Estimates for ideal, clean interfaces

Within ML-estimated r²SCAN+rVV10, the Pm-3m LaPd<sub>3</sub>(111)/Fm-3m SrF<sub>2</sub>(111) interface (remark: this method failed a lab check: work of separation) is found to have a work of separation per unit area of 0.58 J m-2.
the F-43m BAs(111)B/I4<sub>1</sub>/a BaAu<sub>2</sub>O<sub>4</sub>(101) interface was studied in ML-estimated r²SCAN+rVV10, where its work of separation per unit area equals 3.53 J m-2.